These calculated values have been blurred a little, so none is exact.

The VBO (WSi2N4 − WTe2) that approximate r2SCAN+rVV10 with HSE06 band edges assigns to WTe2 on WSi2N4 (remark: this method failed a lab check: barrier for holes) is -0.88 eV.
Here the metastable (+2/+1) level's depth below the conduction band minimum for Se on As's site next to Si on Ga's site in zinc-blende GaAs (F-43m) is given by approximate HSE06 as about 0.44 eV.
Method: approximate r²SCAN; property: change in the band discontinuities ΔE_v and ΔE_c (In0.5Ga0.5P minus GaAs); structure: B in place of Ga or In at the interface of In0.5Ga0.5P on GaAs(001) (0.78×10¹⁴ per cm²); value: about 0.02 eV.
[approximate HSE06 with spin–orbit coupling] The VBO (Zn0.4375Cd0.5625Se − CdS) for Zn0.4375Cd0.5625Se/CdS on InP(001) is about 0.75 eV.
Approximate HSE06 E_bind (E_F at the VBM, positive means attraction) for a nearest-neighbor S_C–O_C pair in 4H-silicon carbide (remark: O_C–S_C(+4) may not be converged): -1.77 eV.
For the AlGaN2(0001)/HfGe2 interface (remark: this method failed its lab check), we find the approximate r2SCAN with HSE06 band edges p-type SBH to be 3.2 eV.
For TiGe2(111) on top of Ca2Sn(100) (remark: this method failed a lab check: a barrier's change between two metals on one substrate), we find the approximate r2SCAN+rVV10 with HSE06 band edges n-type SBH to be about 0.19 eV.
Approximate HSE06 | Te on As's site next to Te on As's site in CuAu-I ordered InGaAs2 (P-4m2, an ordered alloy) | E_bind (neutral defects, positive means attraction) | -0.09 eV
The value we adopt for the approximate r²SCAN dopant energy in bulk In0.25Ga0.75As relative to bulk GaAs of the Mn-on-Ga or Mn-on-In substitutional defect at the interface of In0.25Ga0.75As on (001) GaAs (1.56×10¹⁴ cm⁻²) is -0.2 eV.
For Na as an interstitial at the interface of GaAs on Ge(110) (1.46×10¹⁴ per cm²), the ΔE_seg (GaAs bulk → interface) expected from approximate r²SCAN is -0.1 eV.
For a nearest-neighbor Ti_Ga–C_O pair in monoclinic gallium oxide, the E_bind (neutral defects, positive means attraction) expected from approximate HSE06 is -0.2 eV.
The E_bind (E_F at midgap, positive means attraction) that approximate HSE06 assigns to a nearest-neighbor V_O–Cl_O pair in m-zirconia is about 0.59 eV.
The approximate HSE06 prediction for the metastable (0/-1) level's depth below the conduction band minimum of a nearest-neighbor V_Ti–F_O pair in rutile (titanium dioxide) (remark: sensitive to the host's soft mode; the host may rearrange around F_O–v_Ti(0); F_O–v_Ti can rearrange into a lower defect) is 2.53 eV.
The (+1/0) level's depth below the conduction band minimum for a nearest-neighbor O_N–Mg_Al pair in wurtzite aluminum nitride (P63mc), according to approximate HSE06, is about 5.01 eV.
Next is a nearest-neighbor Hf_In–Al_Ga pair in IGZO (InGaZnO4) (P2/m, chemically ordered alloy), where approximate HSE06 puts the E_bind (Al_Ga^0 + Hf_In^+1 → (Al_Ga-Hf_In)^+1, positive means attraction) at 0.40 eV.
